Output of a DFT surrogate for possibly hypothetical materials (not first-principles results).

ML-HSE06 gives HfNb3O6 [P63/mcm] (remark: without LO-TO splitting) an ω_max(Γ) of 755 cm^-1.
ML-r2SCAN gives CaSi(SO4)3 [R3c, no. 161] (remark: without LO-TO splitting) an ω_max(Γ) of 1377 cm^-1.
ML-r2SCAN gives Ba2InUS6 [Pmn21] (remark: without LO-TO splitting) an ω_max(Γ) of 377 cm^-1.
ML-r2SCAN+U gives RbTiF4·2H2O [C2/c, no. 15] (remark: without LO-TO splitting) an ω_max(Γ) of 3424 cm^-1.
ML-r2SCAN predicts that B2Cu2O5 [Pbam] (remark: without LO-TO splitting) has an ω_max(Γ) of 1475 cm^-1.
ML-r2SCAN+U predicts that TiVTc2O8 [C2, no. 5] (remark: without LO-TO splitting) has an ω_max(Γ) of 764 cm^-1.
ML-r2SCAN gives SmPd2Pt3 [P6/mmm, no. 191] (remark: without LO-TO splitting) an ω_max(Γ) of 256 cm^-1.
ML-r2SCAN gives MgHf2O5 [Cmcm, no. 63] (remark: without LO-TO splitting) an ω_max(Γ) of 755 cm^-1.
ML-r2SCAN+rVV10 gives CrF2 [P-62m] (remark: without LO-TO splitting) an ω_max(Γ) of 550 cm^-1.
ML-r2SCAN+rVV10 predicts that Pd3O2(SeO3) [Cmc2_1, no. 36] (remark: without LO-TO splitting) has an ω_max(Γ) of 757 cm^-1.
ML-r2SCAN predicts that MoB12 [Fm-3m, no. 225] (remark: without LO-TO splitting) has an ω_max(Γ) of 1079 cm^-1.
ML-r2SCAN predicts that ZnSiTeO6 [P321, no. 150] (remark: without LO-TO splitting) has an ω_max(Γ) of 862 cm^-1.
ML-r2SCAN+rVV10 predicts that Cs2InAsTe [Ima2] (remark: without LO-TO splitting) has an ω_max(Γ) of 194 cm^-1.
ML-r2SCAN predicts that PbVO3Cl [Pm, no. 6] (remark: without LO-TO splitting) has an ω_max(Γ) of 915 cm^-1.
ML-r2SCAN predicts that CaLa2Ta2N6 [I4/mmm, no. 139] (remark: without LO-TO splitting) has an ω_max(Γ) of 816 cm^-1.
ML-r2SCAN gives SrSn2F6 [C2/c, no. 15] (remark: without LO-TO splitting) an ω_max(Γ) of 461 cm^-1.